Estimates, from a fitted model

compound | ML-estimated lattice thermal conductivity κ_L [W/(m K)]
Sn3SiP2 is 5.6
Yb0.94Fe0.04Ca3.96Sb12.07 is 0.84
EuEr2Bi2 is 2.40
Na2PAg is 1.29
La0.017Nd0.833Sb12Fe4 is 1.22
Li3HoAs2 is 3.41
Ca5Al2P6 is 2.53
Rb2YbFeSe4 is 1.06
Nd0.9Ni0.1Fe3.9As12 is 2.97
TbMgOs2 is 6.1
Na1.9K0.1SO4 is 1.63
CuRh2Se3.9Te0.1 is 4.66
Zn0.16InAg0.84Se2 is 0.54
CeTe0.5265S1.4235 (P4/nmm, #129) is 2.32
Rb2GeAs2 is 0.87
Ta0.81CoSb0.9Ge0.1 is 2.51